* ZnPtBiO6 (space group P-31c): ML-r2SCAN formation enthalpy -0.8 eV per atom
* amorphous Si0.8Y0.11Ga0.09O1.734N0.111: an ML model of a learned potential mass per unit volume 2.7 g cm⁻³
* Rh3Se8 on BAs(110): ML-r2SCAN with HSE06 band edges (remark: this method failed a lab check) Φ_Bn 1.3 eV
* P63/mmc Tm(0001) on Pmn21 WTe2(001): ML-r2SCAN+rVV10 (remark: this method failed a lab check) work of separation 1.7 J m-2
* Y2InN3 (space group Pnma), (100) surface plane: ML-r2SCAN E_surf 1.2 J m-2
* Ta2Nb3Cr3Fe3Mo (space group Pmmm): ML-r2SCAN predicted energy band gap 0.0 eV
* Sc2HfZn8 (space group C2/m), (100) surface plane: ML-r2SCAN E_surf 1.4 J m-2
* VZn3 (space group I4/mmm), (110) surface plane: ML-r2SCAN+rVV10 work function φ 4.3 eV
* NdCr(BO3)2 (space group R-3), (21-34) surface plane, from the bulk band edges: ML-HSE06 (remark: 4f levels left out) ionization energy 7.1 eV
* Zn(10-10) contact to InSe monolayer: ML-r2SCAN+rVV10 with HSE06 band edges (remark: this method failed a lab check) Φ_Bn 0.2 eV
* Ba14YAg8Pd9 (space group P21/m): ML-r2SCAN formation enthalpy -0.4 eV per atom
* AuCrSnSe2S2 (space group Imm2), (110) surface plane: ML-r2SCAN ionization energy 5.5 eV
* HgLu6O12 (space group P1): ML-r2SCAN B_0 154 GPa
* BaLaS2Se6 (space group P21/c): ML-r2SCAN+rVV10 m_e* 1.4 mₑ
* In4GaAg3Te4Se4 (space group P41212): ML-r2SCAN+rVV10 hole eff. mass 0.9 mₑ
* crystalline Ta3AlC4 gate on a-Al2O3, interfacial oxygen 2 nm⁻²: ML-r2SCAN (remark: a learned potential made the glass) rigid work of separation 2.8 J m-2
* YAs/4H-SiC(000-1) interface: ML-r2SCAN with HSE06 band edges (remark: this method failed a lab check) Φ_Bn 2.7 eV
* strontium nickel molybdate (space group P21/c): ML-r2SCAN+U (remark: without LO-TO splitting) top zone-centre optical mode 815 cm^-1
* Ga2Pd5Au5 (space group P1), (01-1) surface plane: ML-r2SCAN+rVV10 work function φ 5.1 eV
* Zr3In/diamond(110) interface: ML-r2SCAN interface energy per unit area 2.7 J m-2
* Mn3Ir on amorphous ZrO2: ML-r2SCAN (remark: a learned potential made the glass; this method failed a lab check) effective work function (EWF) 4.4 eV
* P4mm BaTiO3(100) on P4/nmm BaZrN2(001): ML-r2SCAN+rVV10 (remark: this method failed a lab check) work of separation 3.1 J m-2
* silver thiogallate (space group Pna21), S antisite on the Ga site: ML-r2SCAN with HSE06 band edges (remark: further charges may be stable) charge-state transition level (+/0) referenced to the VBM 0.6 eV
* MnBe4GaNi4Pt (space group I-42m), (102) surface plane: ML-r2SCAN work function φ 4.6 eV